Estimates, from a fitted model

Each compound, then its ML-estimated thermal conductivity [W/(m K)]
Fe1.0025SbOs0.0205 = 4.04
B0.01Ga0.99 = 45.4
Rb5GeSb3 = 0.66
Al0.14Ga0.86As = 11.7
Li0.6Sn2Bi0.02As1.98 = 5.3
DyAl2S2I3Cl14 = 0.73
K2MgGeSe4 = 1.00
LiBiSeO = 1.07